Estimated by a model fitted to DFT

Calculations on a film of hexagonal Tc (0001) on rhombohedral SmSI (0001) with ML-estimated r²SCAN+rVV10 (remark: this method failed a lab check: work of separation) yield a work of separation of 0.6 J/m².
Calculations on a film of SiO2 (110) [I-42d] on tetragonal PtS (101) with ML-estimated r²SCAN+rVV10 yield a work of separation of 1.5 J/m².
Calculations on a film of cubic CsPbCl3 (110) on hexagonal MoS2 (0001) with ML-estimated r²SCAN+rVV10 yield a work of separation of 0.2 J/m².
With ML-estimated r²SCAN+rVV10, we obtain for a film of tetragonal AlInP2 (100) [zincblende (110)] on cubic BP (110) a work of separation of 1.9 J/m².
Calculations on a film of Td-TaIrTe4 (001) on hexagonal CuS (0001) with ML-estimated r²SCAN+rVV10 yield a work of separation of 0.8 J/m².
Calculations on a film of hexagonal Ti3Se4 (10-10) on tetragonal FePt (100) with ML-estimated r²SCAN+rVV10 yield a work of separation of 2.8 J/m².
Calculations on CoAl (110) deposited on Re-terminated ReB2 (0001) with ML-estimated r²SCAN+rVV10 (remark: this method has passed no lab check, and failed one on pairs that react) yield a work of separation of 4.8 J/m².
Calculations on a film of cubic Pd3Sn (100) on orthorhombic SiSe2 (110) with ML-estimated r²SCAN+rVV10 (remark: this method failed a lab check: work of separation) yield a work of separation of 1 J/m².
Calculations on a film of hexagonal WC (10-11) on cubic LaPd3 (100) with ML-estimated r²SCAN+rVV10 yield a work of separation of 3.7 J/m².
With ML-estimated r²SCAN+rVV10, we obtain for a film of NaCl-type KH (110) on orthorhombic FeSe2 (101) a work of separation of 0.4 J/m².
With ML-estimated r²SCAN+rVV10, we obtain for a film of tetragonal Hf5Te4 (100) on tetragonal ZnSiAs2 (110) (remark: this method failed a lab check: work of separation) a work of separation of 0.9 J/m².
With ML-estimated r²SCAN+rVV10, we obtain for a film of hexagonal Hf (0001) on orthorhombic Nb2B3 (111) a work of separation of 4.2 J/m².